{"formula": "interface between ZrRu2 and O-terminated diamond(001)", "xc": "ML-r2SCAN meta-GGA", "interface energy per unit area [J m⁻²]": -3.91}
{"formula": "interface between Zr and diamond(110)", "xc": "ML-r2SCAN meta-GGA", "interface energy per unit area [J m⁻²]": 2.31}